Estimated by a model fitted to DFT

ML-estimated r2SCAN+rVV10 gives a film of TaSb₂(001) on Ta₅Si₃(211) a work of separation W_sep of 3.59 J/m^2.
ML-estimated r2SCAN+rVV10 gives a film of ZrB₁₂(100) on BiGaO₃(001) (remark: this method failed a lab check: work of separation) a work of separation W_sep of 1.87 J/m^2.